Output of a DFT surrogate for real and hypothetical materials (not first-principles results):

ML-DFT-r2SCAN run on Y2Pd2IrO6 in Cmmm finished: elastic constant (C66) = 38.5 GPa
ML-DFT-r2SCAN run on orthorhombic TaNbIrPd in Pmmm finished: elastic constant (C66) = 145.0 GPa
ML-DFT-r2SCAN run on tetragonal La3AuZn2 in P4/mmm finished: elastic constant (C66) = 30.3 GPa
ML-r2SCAN+rVV10 run on orthorhombic YTe2S in Cmcm finished: elastic constant (C66) = 13.2 GPa